Values estimated by a neural network for possibly hypothetical materials.

Compound, Space group, Case, Functional, Remark, Result
GaLuO₃, "C2/m, No. 12", "native O interstitial (Oᵢ), defect formation energy minimized over growth conditions", ML-r2SCAN with HSE06 band edges, further charges may be stable, formation energy with Fermi level in mid gap 2.52 eV
Y₃AsS₆, "Cmc2₁, No. 36", -, ML-r2SCAN and r2SCAN+rVV10, -, static dielectric constant 14.6